To the reader: each result here is what a machine-learned model estimates the named functional would give, not a calculation or measurement. Some random noise has been added.

With ML-r2SCAN, the segregation energy (best interface site versus semiconductor bulk, negative values favour pile-up) for the Ti2AlN/Si(001) heterointerface hosting bismuth on the Si sublattice (remark: an idealized interface) is about -1.3 eV.
With exchange and correlation described by ML-HSE06, the association energy (neutral pair from neutral constituents, isolated defects minus complex) for a Fe_{Si}-Al_{Ge} pair in zinc blende SiGe (an ordered alloy) is about 0.57 eV.
For a system consisting of the Bi_O-Cu_i associate in cassiterite (SnO2), the ML-HSE06 binding energy (positive if they attract) (between neutral defects) is about 0.8 eV.
In this work, the separation energy per unit area (after relaxation, impurity kept on the side that minimizes the energy) for Co(0001) on PtCoO2(01-12) with sulfur impurities at 1.3e15 cm⁻² trapped beneath the film (remark: not checked against measurements) at the ML-r2SCAN level is 0.6 J/m^2.
The ML-r2SCAN segregation energy (negative when the best interface site is more stable than a site inside the semiconductor) for arsenic on the Ge sublattice sitting between the Al film and the Ge(111) surface (remark: an idealized interface) is -1.4 eV.
In ML-HSE06, the Eb (energy released on pairing) for neutral defects associated with Ca_B-Si_N in hexagonal BN is 3.7 eV.
[ML-HSE06] The total neutral-cluster binding energy for a vacant site bordered by two Ga in substitutional positions in α-germanium is 1.50 eV.
Checked the ML-r2SCAN interface segregation energy (referenced to the dopant inside the semiconductor, negative if the best interface site attracts it) for aluminum on the Si sublattice at an interface site in the a-ScTaO4/Si(001) stack (remark: an idealized interface; a learned potential made the glass) and got -0.93 eV.
Q: What is the ML-r2SCAN best-site segregation energy for a single silver interstitial at the Ge(110) face beneath a layer of TiSi2 (remark: an idealized interface)? A: -2.34 eV.
The ML-r²SCAN+rVV10 prediction for the interfacial work of separation (both surfaces relaxed, impurity retained by the one that binds it more strongly) of an overlayer of In(101) on Sr-terminated SrVO3(001) with 4.1 carbon atoms per square nanometre at the buried interface (remark: this method has passed no lab check, and failed one on pairs that react) is 0.1 J/m^2.
Question: For a single boron atom replacing Si at the boundary between Si(110) and a film of MoN (remark: an idealized interface), what is the solute segregation energy (energy with the dopant at its preferred interface site less that with it in the semiconductor) in ML-r2SCAN? Answer: -0.8 eV.
For the interface between TiN(001) and LaPO4(010) containing carbon at an areal density of 8.1 nm^-2 (remark: this method failed a lab check: a work of adhesion's change between two substrates), the ML-r²SCAN+rVV10 relaxed work of adhesion is 0.4 J/m^2.
For Cu(001) on V2C(111) with 10.1 atoms/nm² of fluorine trapped beneath the film (remark: this method has passed no lab check, and failed one on pairs that react), the ML-r²SCAN+rVV10 relaxed work of separation is 0.70 J/m^2.
The ML-r2SCAN data give the energy of segregation (dopant at the optimal interface site minus dopant in the semiconductor) for the silver interstitial at the buried interface of a-Ti0.6Zn0.4O1.6-covered SiGe(001) (remark: an idealized interface; a learned potential made the glass) as about -1.5 eV.
Turning to the Cu(001)/Mo2N(001) stack with chlorine at 13.3 atoms per nm² between the layers (remark: this method has passed no lab check, and failed one on pairs that react), the ML-r²SCAN+rVV10 separation energy per unit area (after relaxation, impurity kept on the side that minimizes the energy) amounts to 2.47 J/m^2.
